Surrogate-model predictions

surrogate HSE06 predicts that Re replacing a Ga atom paired with Y in place of one Ga atom in β-Ga2O3 (remark: shallow levels aren't counted) has a transition level above valence band (+3/+2) of 1.44 eV.

ML-estimated HSE06 predicts that the nearest-neighbour configuration of an interstitial Cu atom and B at a site normally held by Hf in m-HfO2 (remark: shallow levels aren't counted) has a position of the +2/+1 level above the VBM of 0.88 eV.